# Values estimated by a neural network for materials that may not exist (not simulated directly)

Calculations on Si<sub>49</sub>H<sub>51</sub> glass (at.%, ρ = 2.563 g/cm³) with ML-r2SCAN+rVV10 (remark: a learned potential made the glass) yield a Young modulus of 129 GPa.
With ML-r2SCAN+rVV10, we obtain for (HfO<sub>2</sub>)<sub>0.59</sub>(GeO<sub>2</sub>)<sub>0.22</sub>(TiO<sub>2</sub>)<sub>0.19</sub> glass (remark: a learned potential made the glass) a Young modulus of 123 GPa.
Calculations on P<sub>17</sub>Se<sub>55</sub>S<sub>28</sub> glass with ML-r2SCAN+rVV10 (remark: a learned potential made the glass) yield a Young modulus of 12 GPa.
With ML-r2SCAN+rVV10, we obtain for (Al<sub>2</sub>O<sub>3</sub>)<sub>0.527</sub>(SiO<sub>2</sub>)<sub>0.244</sub>(TiO<sub>2</sub>)<sub>0.229</sub> glass (remark: a learned potential made the glass) a Young modulus of 135 GPa.